{"compound": "Al2ScMg3", "space_group": "Fd-3m", "method": "ML-r2SCAN meta-GGA", "E_f [eV atom⁻¹]": -0.17}
{"compound": "V2Ga5 on AlGaN2(000-1)", "method": "ML-r2SCAN meta-GGA", "interfacial energy [J/m²]": 1.57}
{"compound": "FrCs2Br2Cl", "space_group": "P21/m", "method": "ML-r2SCAN+rVV10", "predicted electronic band gap [eV]": 4.76}
{"compound": "Br in Co at 650 K", "method": "ML-r2SCAN meta-GGA", "Gibbs free energy of grain boundary segregation [eV]": -1.21}
{"compound": "ZrLi2SrS4", "space_group": "I222", "method": "ML-r2SCAN meta-GGA", "predicted electronic band gap [eV]": 1.91}
{"compound": "In0.5Al0.25Ga0.25As/Hg0.625Cd0.375S0.25Se0.75 heterostructure, pseudomorphic on InP(001)", "method": "ML-HSE06 with spin–orbit coupling", "remark": "this method failed a lab check", "conduction band discontinuity ΔEc (positive if higher in Hg0.625Cd0.375S0.25Se0.75) [eV]": -0.85}
{"compound": "AuNi3", "space_group": "Pmmn", "system": "one gold and one nickel atom with their lattice sites swapped, charge: 0", "method": "ML-r2SCAN meta-GGA", "formation energy of a close antisite pair [eV]": 0.02}
{"compound": "Ba3PdEr", "space_group": "Cmmm", "system": "(112) face", "method": "ML-RPBE", "RPBE-calculated adsorption energy E_ads for CH3 [eV]": 0.35}